Learned estimates of DFT results for known or invented materials (not first-principles results):

crystal	symmetry	system	theory	remark	result
In2SiS3	Imm2	-	ML-r2SCAN	-	formation energy -0.6 eV/atom
C16H12N2O4PbS	P-1	-	ML-r2SCAN+rVV10	-	bulk modulus 16 GPa
CrS3	Imm2	-	ML-r2SCAN+rVV10	-	shear modulus 23 GPa
a-NbCaO4–GaN interface	-	-	ML-r2SCAN with hybrid band edges	a learned potential made the glass; this method failed a lab check	electron barrier 1.4 eV
Zn5Ni2P2Pd8W	Pmn21	-	ML-r2SCAN	-	bulk modulus 171 GPa
Lu/3C-SiC (110) stack	-	-	ML-r2SCAN	-	interface energy 0.6 J/m²
Ru2Si/SiGe (001) stack	-	-	ML-r2SCAN	-	interface energy 0.2 J/m²
Y3Ir	Pnma	-	ML-r2SCAN	-	shear modulus 23 GPa
Ni2Si (100) [Pnma] on a Xe (100) [Fm-3m] substrate	-	-	ML-r2SCAN+rVV10 with HSE06 band edges	this method failed a lab check	electron barrier 3.0 eV
Bi (0001) deposited on NaCl (001)	-	-	ML-r2SCAN+rVV10 with HSE06 band edges	-	electron barrier 3.2 eV
CaTlGa2AgSe6	Pc	-	ML-DD-r2SCANH with spin-orbit coupling	-	estimated band gap 1.9 eV
BaBiCoMnO5	Cm	-	ML-r2SCAN+U	-	shear modulus 39 GPa
TlCu3S2 (0001)	P-3m1	-	ML-r2SCAN+rVV10	-	surface energy 0.2 J/m2
GdB3O6	Cc	300 K	ML-r2SCAN	-	isotopically pure lattice thermal conductivity 3.1 W/(m K)
Al4Si9Sb6Te4S11	C2/c	-	ML-r2SCAN+rVV10	-	estimated band gap 1.2 eV
BePt4S5	P42/m	-	ML-r2SCAN and HSE06	-	static dielectric constant 12